Compound & Space group & Functional & Result \\
\hline
Sc5Y11O24 & P1, triclinic & ML-DFT (r2SCAN) & high-frequency dielectric constant 3.91 \\
Mg3ZnTe4 & P-43m & ML-r²SCAN and r²SCAN+rVV10 & high-frequency dielectric constant 5.58 \\
CaMg2Se3 & Immm & ML-DFT (r2SCAN) & high-frequency dielectric constant 5.68 \\
AgInTeSe & I212121, orthorhombic & ML-DFT (r2SCAN) & optical dielectric constant calculated with r2SCAN 9.2 \\
ordered GaSb0.5P0.5 & Pna21, orthorhombic & ML-DFT (r2SCAN) & optical dielectric constant calculated with r2SCAN 12.2 \\
CsRb4CuP2 & P63/mmc & ML-hybrid DFT (HSE06) & high-frequency dielectric constant 5.24 \\
Ca3Sc3(BO3)5 & P63mc & ML-hybrid DFT (HSE06) & high-frequency dielectric constant 3.03 \\
Hf6Ge3PtS23 & Pm, monoclinic & ML-hybrid DFT (HSE06) & high-frequency dielectric constant 6.40 \\
RbPrCdSe3 & Cmcm & ML-hybrid DFT (HSE06) & high-frequency dielectric constant 5.08 \\
KLaW2O8 (potassium lanthanum tungstate) & C2/m, monoclinic & ML-hybrid DFT (HSE06) & high-frequency dielectric constant 3.66 \\
SrMn2Sb2 & I4/mmm & ML-hybrid DFT (HSE06) & high-frequency dielectric constant 11.9 \\
Sr2YSb3Te8 & P21/m, monoclinic & ML-DFT (r2SCAN) & high-frequency dielectric constant 14.5 \\
Sn5O2(PO4)2 & P-1, triclinic & ML-DFT (r2SCAN) & high-frequency dielectric constant 3.87 \\
CaTiO3 (calcium titanate) & R-3, rhombohedral & ML-r²SCANh & high-frequency dielectric constant 4.10 \\
Ag2HgGeS4 & Pmn21 & ML-r²SCANh & high-frequency dielectric constant 6.63 \\
LuPO4 (lutetium phosphate) & P21/c, monoclinic & ML-hybrid DFT (HSE06) & high-frequency dielectric constant 3.13 \\